1. Zn3Mo/a-HfO2 gate stack: ML-r2SCAN (remark: a learned potential made the glass; this method failed a lab check) WF_eff 3.81 eV
2. K2SrP4O12 (space group I-4), europium on the strontium site: ML-HSE06 (remark: further charges may be stable) trap level Et − Ev (+1/0) 3.04 eV
3. Cu(110) contact to BiOCl monolayer: ML-r2SCAN+rVV10 Wad (unrelaxed) 0.53 J m⁻²
4. AgV(SO4)2 (space group R-3): ML-r2SCAN+U compression modulus 50.4 GPa
5. (001) PdS surface (space group P4_2/m): an ML model of the study of adsorption in HSE06 (starting from r2SCAN's structures) sulfur adsorption energy calculated with the HSE06 hybrid functional 0.01 eV
6. a-Nd0.8Mg0.2O1.2N0.13–GaN interface: ML-r2SCAN with hybrid band edges (remark: a learned potential made the glass; this method failed a lab check; 4f levels left out) electron injection barrier 1.10 eV
7. Ag–Ge–As glass (39 at.% Ag, 39 at.% Ge and 22 at.% As): ML-r2SCAN+rVV10 (remark: a learned potential made the glass) formation energy 0.21 eV atom⁻¹
8. (001) YMn4Al8 surface (space group I4/mmm): ML-r2SCAN surface energy σ 1.72 J m⁻²